Surrogate-model predictions

Task: estimate the surrogate r2SCAN+rVV10 result for body-centered cubic Nb (110) on top of hexagonal Ru7B3 (11-20).
Answer: work of separation W_sep 5.9 J m⁻²

Q: What does surrogate r2SCAN+rVV10 give for TaN (11-20) [P-6m2] on top of hexagonal MoSe2 (0001) (remark: this method failed a lab check: work of separation)?
A: The work of separation W_sep is 1.2 J m⁻².

Q: What does surrogate r2SCAN+rVV10 give for ε-Ni3N (0001) on top of hexagonal Al5C3N (0001) (remark: this method failed a lab check: work of separation)?
A: The work of separation W_sep is 2.3 J m⁻².

Task: estimate the surrogate r2SCAN+rVV10 result for Pm-3m SrTl(111) on P4/mmm SrNb4O6(001).
Answer: work of separation W_sep 1.6 J m⁻²

Task: estimate the surrogate r2SCAN+rVV10 result for hexagonal Zr5Si3 (10-10) on top of tetragonal LaOF (100) (remark: this method failed a lab check: work of separation).
Answer: work of separation W_sep 1.7 J m⁻²

Q: What does surrogate r2SCAN+rVV10 give for orthorhombic ScSi (010) on top of hexagonal YSi2 (11-20)?
A: The work of separation W_sep is 1.9 J m⁻².

Q: What does surrogate r2SCAN+rVV10 give for Nb (110) on a Li-terminated LiAlO2 (101) substrate (remark: this method failed a lab check: a work of adhesion's change between two substrates)?
A: The work of separation W_sep is 1 J m⁻².

Q: What does surrogate r2SCAN+rVV10 give for hexagonal Cd (10-10) on top of orthorhombic Y3Ge4 (001)?
A: The work of separation W_sep is 1.6 J m⁻².

Q: What does surrogate r2SCAN+rVV10 give for pyrochlore Bi2Ir2O7 (111) on top of trigonal TiSe2 (0001)?
A: The work of separation W_sep is 1 J m⁻².

Q: What does surrogate r2SCAN+rVV10 give for hexagonal WN (10-10) on top of monoclinic Co2Al9 (001)?
A: The work of separation W_sep is 2 J m⁻².

Task: estimate the surrogate r2SCAN+rVV10 result for orthorhombic NiGe (011) on top of trigonal Tm2O2S (0001) (remark: this method failed a lab check: work of separation).
Answer: work of separation W_sep 1.2 J m⁻²

Q: What does surrogate r2SCAN+rVV10 give for cubic ThN (100) on top of tetragonal Li2CN2 (101) (remark: this method failed a lab check: work of separation)?
A: The work of separation W_sep is 0.9 J m⁻².

Q: What does surrogate r2SCAN+rVV10 give for P63/mcm Hf5Ge3(10-10) on P63/mmc Mg(10-10)?
A: The work of separation W_sep is 2.4 J m⁻².

Task: estimate the surrogate r2SCAN+rVV10 result for Pb(111) on CoSi(110) (FeSi structure) (remark: this method has passed no lab check, and failed one on pairs that react).
Answer: work of separation W_sep 1.3 J m⁻²

Q: What does surrogate r2SCAN+rVV10 give for L12 VRh3 (100) on top of orthorhombic perovskite SrNbO3 (101)?
A: The work of separation W_sep is 2.8 J m⁻².

Q: What does surrogate r2SCAN+rVV10 give for hexagonal PtSn (10-10) on top of tetragonal AgAlSe2 (110) (remark: this method failed a lab check: work of separation)?
A: The work of separation W_sep is 1.2 J m⁻².

Q: What does surrogate r2SCAN+rVV10 give for anti-K2NiF4-type Ca4P2O (001) on top of rhombohedral ScCl3 (0001)?
A: The work of separation W_sep is 0.2 J m⁻².

Q: What does surrogate r2SCAN+rVV10 give for α-V3S (110) on top of cubic BaSe (100) (remark: this method failed a lab check: work of separation)?
A: The work of separation W_sep is 0.9 J m⁻².

Task: estimate the surrogate r2SCAN+rVV10 result for Fm-3m PtSn2(111) on Fm-3m BaO(100) (remark: this method failed a lab check: work of separation).
Answer: work of separation W_sep 0.8 J m⁻²

Task: estimate the surrogate r2SCAN+rVV10 result for P63/mmc C(0001) on Pm-3n Cr3Si(111).
Answer: work of separation W_sep 1.2 J m⁻²

Q: What does surrogate r2SCAN+rVV10 give for P63/mmc Zn(0001) on P4/mmm NbIr(110)?
A: The work of separation W_sep is 3.3 J m⁻².

Task: estimate the surrogate r2SCAN+rVV10 result for hexagonal Tb (0001) on top of cubic Rb2O (111) (remark: this method failed a lab check: work of separation).
Answer: work of separation W_sep 0.9 J m⁻²

Q: What does surrogate r2SCAN+rVV10 give for hexagonal AuSn (10-11) on top of cubic KCl (100) (remark: this method failed a lab check: work of separation)?
A: The work of separation W_sep is 0.3 J m⁻².

Task: estimate the surrogate r2SCAN+rVV10 result for P63/mmc Ti2InN(0001) on P63/mmc V2GaC(0001).
Answer: work of separation W_sep 5.9 J m⁻²

Q: What does surrogate r2SCAN+rVV10 give for orthorhombic IrSi (010) on top of tetragonal TiAl (001)?
A: The work of separation W_sep is 5 J m⁻².

Q: What does surrogate r2SCAN+rVV10 give for orthorhombic TiSi (110) on top of cubic ZrB12 (100)?
A: The work of separation W_sep is 3.1 J m⁻².

Task: estimate the surrogate r2SCAN+rVV10 result for Pb(111) on PtCoO2(01−12) (delafossite structure) (remark: this method has passed no lab check, and failed one on pairs that react).
Answer: work of separation W_sep 1.3 J m⁻²

Task: estimate the surrogate r2SCAN+rVV10 result for body-centered cubic K (110) on top of TiSi2 (001) [Cmcm].
Answer: work of separation W_sep 0.8 J m⁻²

Q: What does surrogate r2SCAN+rVV10 give for Pca21 HfO2(100) on F-43m BAs(110)?
A: The work of separation W_sep is 1 J m⁻².

Task: estimate the surrogate r2SCAN+rVV10 result for orthorhombic Ti6Ge5 (010) on top of tetragonal Mn3Ga (001).
Answer: work of separation W_sep 3.4 J m⁻²

Q: What does surrogate r2SCAN+rVV10 give for orthorhombic PtGe (011) on top of hexagonal HfB2 (10-11)?
A: The work of separation W_sep is 2.6 J m⁻².

Task: estimate the surrogate r2SCAN+rVV10 result for body-centered cubic Li (110) on top of tetragonal Mo5Ge3 (110).
Answer: work of separation W_sep 2.3 J m⁻²